# ML estimates for possibly hypothetical materials (not calculations)

With ML-r2SCAN, we obtain for InCl2F in Immm an estimated band gap of 3.84 eV.

Calculations on melt-quenched amorphous Si0.58Ti0.42O1.66N0.226 with an ML model of a learned potential yield a density of 2.94 g/cm³.

With ML-r²SCAN+U, we obtain for the (101) surface of PtTiSF6 in I-42d (from the bulk band edges) an ionization potential of 8.27 eV.

With ML-r2SCAN, we obtain for a dilute Si solute in In in I4/mmm a heat of solution from its element of 1.24 eV.